Al0.875Ga0.125As0.1875Sb0.8125–GaSb heterointerface, (001) orientation, at the in-plane lattice constant of AlP0.1875Sb0.8125 by ML-HSE06+SOC (remark: this method failed a lab check) => hole barrier from the first layer into the second -0.55 eV
In0.625Al0.0625Ga0.3125P–Ga0.375Al0.625As heterointerface, (110) orientation, at the in-plane lattice constant of Al0.375Ga0.625P by ML-HSE06+SOC (remark: this method failed a lab check) => hole barrier from the first layer into the second -0.09 eV
In0.5Al0.1875Ga0.3125As–In0.4375Ga0.5625As0.0625P0.4375Sb0.5 heterointerface, (001) orientation, at the in-plane lattice constant of GaSb by ML-HSE06+SOC (remark: this method failed a lab check) => hole barrier from the first layer into the second -0.23 eV
Al0.375In0.625P–Al0.3125Ga0.6875As0.4375Sb0.5625 heterointerface, (001) orientation, at the in-plane lattice constant of InP by ML-HSE06+SOC (remark: this method failed a lab check) => hole barrier from the first layer into the second -0.83 eV
Hg0.5625Zn0.375Mg0.0625S0.625Se0.125Te0.25/In0.5625Al0.4375As on GaAs(001) by ML-HSE06+SOC (remark: this method failed a lab check) => hole barrier from the first layer into the second -0.22 eV
In0.5Ga0.5As0.1875P0.8125–In0.25Al0.125Ga0.625As0.5P0.5 heterointerface, (001) orientation, at the in-plane lattice constant of GaAs by ML-HSE06+SOC (remark: this method failed a lab check) => hole barrier from the first layer into the second -0.07 eV
InAs/Al0.0625Ga0.9375Sb on GaAs(001) by ML-HSE06+SOC (remark: this method failed a lab check) => hole barrier from the first layer into the second -0.75 eV
AlSb0.25As0.75–In0.5Al0.5As0.75P0.25 heterointerface, (001) orientation, at the in-plane lattice constant of GaAs by ML-HSE06+SOC (remark: this method failed a lab check) => hole barrier from the first layer into the second 0.19 eV